Machine-learning estimates for real and hypothetical materials

At the ML-HSE06 level, C2H10N2O8P2Cd2 [C2/c] shows an estimated band gap of 5.65 eV.
At the ML-PBEsol level, Ti2W2Ge3 [Cmmm] shows a bulk modulus of 184 GPa.
At the ML-r2SCAN level, CsNi(SCN)3 [#14] shows an electron effective mass of 12.2 m_e.
At the ML-HSE06 level, WPO5 [P212121] shows an estimated band gap of 0.91 eV.
According to ML-r2SCAN, Pr4PS3Cl3 [P63mc] has a static dielectric constant of 15.7.
According to ML-r2SCAN+rVV10, amorphous Zr64Y20Hf16 oxynitride with 51% N (remark: a learned potential made the glass) has a formation energy of -2.65 eV/atom.
At the ML-r2SCAN level, Al2Hg3In3 [Pm] shows a formation energy of 0.07 eV/atom.
According to ML-r2SCAN, a Vac_Nb center in Na2GaNb2N5 [#156] (remark: further charges may be stable) has a transition level above valence band (0/-1) of 0.95 eV.
According to ML-PBEsol, Al2GaN [#194] has a bulk modulus of 118 GPa.
At the ML-HSE06 level, La2VTe4 [#8] shows an estimated band gap of 1.14 eV.
At the ML-r2SCAN with HSE06's shift level, a-La12.8Si9.7Sr9.7Hf6.6O61.3 (remark: a learned potential made the glass; this method failed a lab check) shows an estimated Tauc gap of 5.66 eV.
According to ML-HSE06, the (001) facet of triclinic CaSi2O5 (from the bulk band edges) has an ionization potential of 7.92 eV.
At the ML-r2SCAN+rVV10 level, the phosphorus–indium anti-site defect pair in Nd2In4BiP3 [#166] (charge: 0) shows an energy to exchange two nearby atoms of 1.86 eV.
According to ML-HSE06, MnTi3S7 [#8] (remark: without LO-TO splitting) has a highest zone-center phonon of 400 cm-1.
At the ML-r2SCAN level, largely disordered Be3Pt/a-HfO2 (remark: a learned potential made the glass; this method failed a lab check) shows an effective work function of 3.83 eV.
According to ML-r2SCAN, amorphous YCoB alloy (atomic ratio Y:Co:B = 56:27:17) (remark: a learned potential made the glass; the modulus is about 15% above a fully relaxed glass's) has a Young's modulus of 51.2 GPa.
At the ML-r2SCAN with HSE06 band edges level, N on Si's site in Cu2ZnSiS4 [Pmn21] (remark: further charges may be stable) shows a transition level above valence band (0/-1) of 1.10 eV.
According to ML-r2SCAN, Pr23Au7Ag4 [P63mc] has a formation energy of -0.43 eV/atom.
According to ML-r2SCAN+rVV10 with HSE06 band edges, monolayer ZrNCl on a Ti2CCl2 electrode (remark: this method failed a lab check) has an electron barrier of 0.27 eV.
According to ML-r2SCAN, Lu2BeSe [#63] has a bulk modulus of 79 GPa.
At the ML-r2SCAN level, SnSb2O7 [#20] shows an estimated band gap of 1.30 eV.
According to an ML model of a learned potential, amorphous As54Si4Se23Te19 has a density of 4.59 g/cm³.
At the ML-r2SCAN level, K2MgSiSe4 [Pmn21] shows a hole mass of 1.52 m_e.
According to ML-r2SCAN, MgPtO3 [P21/c] has a static dielectric constant of 11.7.